Estimates from a network trained on simulations for possibly hypothetical materials:

When AcW4Mo2N9(1 1 1) surface (space group Amm2, No. 38) is calculated with ML-r2SCAN, the surface energy is 2.0 J/m².
We ran ML-r²SCAN+rVV10 on the (10-12) surface of Ba2Zr9Te4Se19 (space group P31m) and found that its surface energy is 0.4 J/m².
When F12Ag6In(01-12) surface (space group R-3, No. 148) is calculated with ML-r2SCAN, the surface energy is 0.3 J/m².
We ran ML-r2SCAN on ZrTa(0 1 0) surface (space group Cmmm, No. 65) and found that its surface energy is 1.8 J/m².
We ran ML-r2SCAN on Zn2P2S6(0 1 0) surface (space group P-1, No. 2) and found that its surface energy is 0.1 J/m².
We ran ML-r2SCAN on Mg2Zr6N9(2 2 -1) surface (space group C2, No. 5) and found that its surface energy is 1.4 J/m².
When the (10-10) surface of GeO (space group R3) is calculated with ML-r2SCAN, the surface energy is 0.3 J/m².
When Y6BeI12(0 0 1) surface (space group Pm, No. 6) is calculated with ML-r2SCAN, the surface energy is 0.1 J/m².
When Rb4AgBr5(1 3 0) surface (space group I4, No. 79) is calculated with ML-r²SCAN+rVV10, the surface energy is 0.2 J/m².
When Ca2Ta2O7(1 0 -1) surface (space group C2/c, No. 15) is calculated with ML-r2SCAN, the surface energy is 0.8 J/m².
We ran ML-r²SCAN+rVV10 on the (100) surface of Ga2SbAs (space group Pmn21) and found that its surface energy is 0.7 J/m².
We ran ML-r²SCAN+rVV10 on BaYAuTe3(0 2 3) surface (space group Cmcm, No. 63) and found that its surface energy is 0.6 J/m².
We ran ML-r2SCAN on La3Y3Si4(1 3 1) surface (space group Amm2, No. 38) and found that its surface energy is 1.1 J/m².
When Hf13Mo3N16(1 0 0) surface (space group Cmmm, No. 65) is calculated with ML-LDA, the surface energy is 1.9 J/m².
We ran ML-r²SCAN+D4 on the (112) surface of La3AlC3 (space group Pmma) and found that its surface energy is 0.9 J/m².
When Rb2PuO2Cl4(0 1 0) surface (space group C2/m, No. 12) is calculated with ML-r²SCAN+U, the surface energy is 0.1 J/m².